Estimates from a network trained on simulations (not first-principles results).

1. monolayer InSe on ZrSiSe: ML-r²SCAN+rVV10 with HSE06 band edges (remark: this method failed a lab check) Ec − EF at the interface 0.83 eV
2. Hf(0001)/ML MoS2 contact: ML-r²SCAN+rVV10 with HSE06 band edges (remark: this method failed a lab check) Ec − EF at the interface 0.88 eV